Machine-learning estimates, not calculations

1. alpha-quartz SiO2, Hf-on-Si substitution next to substitutional Ba on the Si site: ML-estimated HSE06 binding energy of the complex formed via Ba_Si(-2) + Hf_Si(0) → Ba_Si–Hf_Si(-2) 0.23 eV
2. silicon, substitutional Cu on the Si site next to an interstitial F atom: ML-predicted HSE06 complex binding energy, Cu_Si(-1) + F_i(+1) → Cu_Si–F_i(0) 1.24 eV
3. wurtzite GaN, Zn_Ga substitutional defect and Lu at a site normally held by Ga side by side: surrogate HSE06 neutral complex dissociation energy 0.11 eV
4. Hf0.5Zr0.5O2 in hafnia's polar orthorhombic form, with Hf and Zr in alternate (001) planes, Cd on Hf's site next to K on Zr's site: ML-predicted HSE06 binding energy (positive if they attract) (Fermi level at mid-gap) -0.61 eV
5. bulk hexagonal BN, substitutional Be on the B sublattice paired with a Cu_i interstitial: ML-HSE06 binding energy of the pair in charge state 0 1.8 eV
6. beta-Si3N4, complex of a single In atom replacing Si and Al substituting for Si at nearest-neighbour separation: surrogate HSE06 binding energy associated with Al_Si(0) + In_Si(-1) → Al_Si–In_Si(-1) 0.2 eV
7. diamond-cubic Ge, Zn_Ge-Co_i pair: estimated HSE06 pair binding energy for a Fermi level at mid-gap 0.77 eV
8. alpha-Al2O3 [R-3c], W_Al-O_i pair: estimated HSE06 binding energy (positive if they attract) (between neutral defects) 3.28 eV
9. m-ZrO2, single N atom replacing O paired with an extra Fe atom between lattice sites at nearest-neighbour distance: estimated HSE06 defect-pair binding energy for N_O(-1) + Fe_i(+3) → N_O–Fe_i(+2) 1.56 eV
10. 3C-SiC, Be on Si's site next to Cl on C's site: surrogate HSE06 binding energy (positive if they attract) (Be_Si(-2) + Cl_C(+1) → Be_Si–Cl_C(-1)) 3.13 eV
11. zinc-blende AlAs [F-43m], missing Al atom beside a Mg_Al substitution: ML-HSE06 binding energy (positive if they attract) (Fermi level at mid-gap) -0.07 eV
12. alpha-SnO [P4/nmm], one Ti atom in place of a host Sn atom directly beside the Re-on-Sn substitution: surrogate HSE06 binding energy of the pair in charge state +3 0.01 eV
13. CuAu-I ordered InGaAs2, Ge_In substitutional defect in the first coordination shell of one S atom in place of a host As atom, an ordered alloy: estimated HSE06 pair binding energy for a Fermi level at the conduction band's bottom -0.25 eV
14. wurtzite AlN, nearest-neighbour configuration of the Cl_N substitutional defect and substitutional Sn on the Al site: ML-estimated HSE06 complex binding energy, Cl_N(+2) + Sn_Al(-1) → Cl_N–Sn_Al(+1) 2.06 eV
15. diamond, complex of phosphorus on the carbon site and substitutional titanium on the carbon sublattice: ML-estimated HSE06 pair binding energy at total charge 0 -0.01 eV
16. monoclinic Ga2O3, Ba occupying one Ga site paired with the Sc-on-Ga substitution at nearest-neighbour distance: surrogate HSE06 stabilization energy of the pair in Ba_Ga(0) + Sc_Ga(0) → Ba_Ga–Sc_Ga(0) 0.18 eV